Estimated by a model fitted to DFT

{"compound": "zinc-blende SiGe", "space_group": "F-43m", "system": "N on Si's site next to interstitial N, an ordered alloy", "method": "ML-predicted HSE06", "remark": "shallow levels aren't counted", "(0/2−) CTL above the VBM [eV]": 1.09}
{"compound": "4H-SiC", "system": "nitrogen at an interstitial site paired with a beryllium substitutional on silicon", "method": "ML-estimated HSE06", "remark": "shallow levels aren't counted", "(+/0) CTL above the VBM [eV]": 0.78}
{"compound": "θ-Al2O3", "space_group": "C2/m", "system": "Cl on O's site next to interstitial N", "method": "ML-predicted HSE06", "remark": "shallow levels aren't counted", "(+/0) CTL above the VBM [eV]": 2.04}
{"compound": "monoclinic HfO2", "system": "potassium at an interstitial site paired with hydrogen at an interstitial site", "method": "ML-HSE06", "remark": "shallow levels aren't counted", "(2+/0) CTL above the VBM [eV]": 3.74}
{"compound": "rutile SnO2", "space_group": "P4_2/mnm", "system": "iron at an interstitial site paired with fluorine at an interstitial site", "method": "estimated HSE06", "remark": "shallow levels aren't counted", "(+/0) CTL above the VBM [eV]": 2.27}
{"compound": "Cu2O", "space_group": "Pn-3m", "system": "Re on Cu's site next to Si on Cu's site", "method": "surrogate HSE06", "remark": "shallow levels aren't counted", "(3+/2+) CTL above the VBM [eV]": 0.12}
{"compound": "zinc-blende ZnSe", "system": "lithium substitutional on zinc paired with a lithium substitutional on zinc", "method": "estimated HSE06", "remark": "shallow levels aren't counted", "(−/2−) CTL above the VBM [eV]": 0.33}
{"compound": "HfZrO4", "space_group": "Pc", "system": "Se on O's site next to Ta on Hf's site, an ordered alloy", "method": "ML-HSE06", "remark": "shallow levels aren't counted", "(5+/3+) CTL above the VBM [eV]": 1.02}
{"compound": "bixbyite In2O3", "system": "calcium substitutional on indium paired with an aluminum substitutional on indium", "method": "ML-predicted HSE06", "remark": "shallow levels aren't counted", "acceptor ionization energy (0/−) [eV]": 0.99}
{"compound": "c-Si", "system": "nickel at an interstitial site paired with a substitutional ruthenium atom", "method": "ML-estimated HSE06", "remark": "shallow levels aren't counted", "acceptor ionization energy (0/−) [eV]": 1.05}